However they are worded, all statements below give machine-learned estimates of the named method's results, not calculations or measurements. Some random noise has been added.

Surrogate r2SCAN+rVV10 | Cu(111) on Nb-ended NbB2(0001) (aluminium diboride structure) with O at 13.4 atoms per nm² where the two meet (remark: this method has passed no lab check, and failed one on pairs that react) | relaxed film-substrate work of separation | about 1.5 J/m²
Result for the defect formed when a vacancy left by a missing Mo atom captures a single Au adatom in monolayer MoS2, surrogate HSE06 level, binding energy (drop in energy from two distant neutral defects to one neutral pair): 3.1 eV.
With surrogate HSE06, the binding energy (neutral pair relative to its separate neutral parts, positive if bound) for a pair of adjacent defects in BN (P63/mmc) comprising interstitial Mn and the S_N substitutional defect is about 0.9 eV.
This section concerns S occupying one C site directly beside a single Pd interstitial in SiC (F-43m), whose pair binding energy (energy of the isolated neutral defects minus that of the neutral pair) in surrogate HSE06 is 1.2 eV.
Turning to the nearest-neighbour configuration of the Ti_Sc substitutional defect and Ti on the Sc sublattice in Sc2O3, the surrogate HSE06 neutral binding energy (referenced to the two isolated neutral defects, positive if pairing is favoured) amounts to 0.7 eV.
The work of separation after relaxation obtained with surrogate r2SCAN+rVV10 for CuPd(110)/fluorite-type PbF2(111) with 12.5 atoms of S per square nanometre between film and substrate (remark: this method failed a lab check: a work of adhesion's change between two substrates) is 0.4 J/m².
Q: What is the surrogate HSE06 defect-defect binding energy for an extra S atom between lattice sites adjacent to Mo at a site normally held by Ge in Ge (remark: all defects neutral)? A: about 1.6 eV.
As for a defect pair in BAs (F-43m) with an interstitial Na atom next to a single Mn interstitial, the neutral-state binding energy with surrogate HSE06 comes out at 1.0 eV.
Turning to a defect pair in SiGe with one Pd atom in an interstitial position next to Sc occupying one Ge site, the surrogate HSE06 binding energy (energy released when two neutral defects form a neutral pair) amounts to 2.6 eV.
Note that the surrogate r2SCAN+rVV10 work of separation (relaxed, with the impurity staying on whichever surface gives the lower energy) for the TiN(001)/MnP-type NiGe(210) boundary decorated with 0.42 ML of B (remark: this method has passed no lab check, and failed one on pairs that react) is 1.9 J/m².
If you need the solute segregation energy (energy with the dopant at its preferred interface site less that with it in the semiconductor) for interstitial Al in the interfacial region of Mg (hcp)/Si(111) (remark: an idealized interface), surrogate r2SCAN gives -1.6 eV.
For Si (Fd-3m) with the vanadium-on-Si substitution sitting right next to the Ti interstitial, the association energy (energy released on pairing, with all species neutral) expected from surrogate HSE06 is 1.9 eV.
Entry for the H interstitial at the interface of SiGe(001) with an overlayer of CaGe (CrB type) (remark: an idealized interface): surrogate r2SCAN dopant segregation energy (positive if the dopant prefers the semiconductor interior to every interface site) = about -1.67 eV.
Q: What is the surrogate r2SCAN+rVV10 film-substrate work of separation (including relaxation, with the impurity remaining on the surface where it is more stable) for the TiN(001)/baddeleyite-type ZrO2(-111) junction incorporating C at an areal density of 11.3 nm^-2 (remark: this method failed a lab check: a work of adhesion's change between two substrates)? A: 1.3 J/m².
Note on a single Mg atom replacing Ge placed at the PtAl2-on-Ge(001) interface (remark: an idealized interface): segregation energy (minimum dopant energy over interface sites minus its energy within the semiconductor) with surrogate r2SCAN is -1.9 eV.
